However they are worded, all statements below give machine-learned estimates of the named method's results, not calculations or measurements. Some random noise has been added.

This section concerns the F_C-Mn_Si associate in 4H-SiC (#186), whose binding energy (positive if they attract) (between neutral defects) in surrogate HSE06 is 2.7 eV.
Surrogate r²SCAN | ruthenium aluminide (110)/yttrium orthoaluminate (100) (orthorhombic perovskite structure) with S at 7.9 atoms per nm² between film and substrate (remark: not checked against measurements) | relaxed work of separation (impurity left on the energetically preferred surface) | about 0.1 J m⁻²
When the Te-vacancy pair (TeO–VTi) in tetragonal STO (I4/mcm, No. 140) is treated with surrogate HSE06, the complex binding energy for neutral pair from neutral constituents (energy cost of separating the pair) is about 7.1 eV.
If you need the attachment energy (one extra neutral interstitial joining a neutral cluster, positive if bound) for the vacancy-centred GeV cluster in diamond cubic Si with a single B interstitial attached, surrogate HSE06 gives 7.30 eV.
Within surrogate HSE06, the trapping energy (energy released when the neutral cluster binds one more neutral interstitial) for the defect in diamond-cubic germanium (Fd$\bar{3}$m, #227) made by adding a single Cu interstitial to a complex of one vacancy and four B on adjoining lattice sites comes to 2.49 eV.
Surrogate r²SCAN best-site segregation energy for the nickel germanide (MnP type)/silicon(001) interface with vanadium at an interstitial site (remark: an idealized interface): about -2.24 eV.
When cadmium(0001) on lithium niobate (11-20) (lithium niobate structure) with H at 0.82 monolayer coverage trapped beneath the film (remark: this method failed a lab check: a work of adhesion's change between two substrates) is treated with surrogate r2SCAN+rVV10, the impurity-modified work of separation is about 0.48 J m⁻².
Result for titanium aluminide (101) in contact with tantalum hemicarbide (01-12) (anti-CdI2 structure) across an interface containing 0.25 ML of B (remark: not checked against measurements), surrogate r²SCAN level, work of adhesion (energy per area to part the interface into relaxed surfaces, leaving the impurity where the energy is lower): about 3.64 J m⁻².
The surrogate r2SCAN+rVV10 value of the interfacial work of separation (both surfaces relaxed, impurity retained by the one that binds it more strongly) for tin(100) deposited over 12.8 atoms/nm² of S on lithium oxide (111) (antifluorite structure) (remark: this method failed a lab check: a work of adhesion's change between two substrates) is 0.41 J m⁻².
In the case of ruthenium(0001) bonded to B-terminated zirconium diboride (0001) (aluminium diboride structure) with 11.5 atoms/nm² of Mn in between (remark: this method has passed no lab check, and failed one on pairs that react), the relaxed adhesion energy (work per area to split the interface, minimized over which surface keeps the impurity) from surrogate r2SCAN+rVV10 is 5.5 J m⁻².
Note that the surrogate HSE06 E_bind (neutral pair from neutral constituents, > 0 is attractive) for Ru on Si's site next to interstitial Pt in zinc-blende SiGe (F-43m, an ordered alloy) is about 1.5 eV.
Using surrogate HSE06, we find that the binding energy (positive if they attract) (between neutral defects) for Pd on Si's site next to interstitial Fe in diamond cubic Si (Fd-3m) is 1.8 eV.
The solute segregation energy (energy with the dopant at its preferred interface site less that with it in the semiconductor) for an extra Nb atom between lattice sites at the SiGe(001) face beneath a layer of lead (remark: an idealized interface), according to surrogate r²SCAN, is -0.9 eV.
With the surrogate HSE06 functional, the pairing energy (neutral pair from neutral constituents, energy released on pairing) for Cd on Si's site next to Cu on Si's site in zinc-blende SiGe (F-43m, an ordered alloy) works out to 0.8 eV.
